Surrogate-model predictions

Task: estimate the ML-r²SCAN+rVV10 result for Cmcm TaB(010) on I4/mcm Mo2B(101).
Answer: W_sep 5.76 J m⁻²

Q: What does ML-r²SCAN+rVV10 give for Fm-3m YSe(100)/Cmmm BiTi8O7(010)?
A: The W_sep is 1.51 J m⁻².

Task: estimate the ML-r²SCAN+rVV10 result for Fm-3m Ca(100) on Fddd RuAl2(001) (remark: this method failed a lab check: work of separation).
Answer: W_sep 2.01 J m⁻²

Q: What does ML-r²SCAN+rVV10 give for Im-3m Li(100) on Pnnm FeAs2(010) (remark: this method failed a lab check: work of separation)?
A: The W_sep is 1.88 J m⁻².

Task: estimate the ML-r²SCAN+rVV10 result for P63/mmc Dy(0001)/P6/mmm YB2(10-11).
Answer: W_sep 2.62 J m⁻²

Q: What does ML-r²SCAN+rVV10 give for P63/mmc Ti(10-10) on P63/mmc Sm(0001)?
A: The W_sep is 2.9 J m⁻².

Task: estimate the ML-r²SCAN+rVV10 result for Fm-3m NaCl(100)/P63/mmc Al5C3N(0001).
Answer: W_sep 0.33 J m⁻²

Q: What does ML-r²SCAN+rVV10 give for Pmmn RuB2(001) on P63/mmc Cd(10-10)?
A: The W_sep is 2.94 J m⁻².

Q: What does ML-r²SCAN+rVV10 give for P42/mnm RuO2(100) on P-3m1 Ag2F(01-11)?
A: The W_sep is 1.33 J m⁻².

Task: estimate the ML-r²SCAN+rVV10 result for Pm-3n V3Si(100)/Fm-3m Li3Sb(100) (remark: this method failed a lab check: work of separation).
Answer: W_sep 1.71 J m⁻²

Q: What does ML-r²SCAN+rVV10 give for C2/m TaSb2(10-1)/I4/mmm TiAl3(001)?
A: The W_sep is 2.05 J m⁻².

Q: What does ML-r²SCAN+rVV10 give for Pnma NiGe(001)/I41/amd TiO2(101) (remark: this method failed a lab check: work of separation)?
A: The W_sep is 0.62 J m⁻².